Estimates, from a fitted model

For each compound: ML-estimated heat of formation [eV/at.]; ML-estimated mean atomic volume [Å³]
ThNH -1.48 14.4
ThSb₂O₇ -2.34 13.3
CuTh -0.19 23
ThSeO₄ [P2₁/c] -2.62 14.5
U₂SiH₄S₁₀ -0.87 21
PaPt4 -0.87 17.2
UTeO6 -2.21 14.8
U₂SiH₄Se₁₀ -0.68 23
MoHg₄U₂O₁₀ -2.03 16.5
Pu11Sb18 -0.82 27
ThTe₂ -1.40 31
Np₂S₃ -1.98 22
PaH₄ [C2/m] -0.34 9.0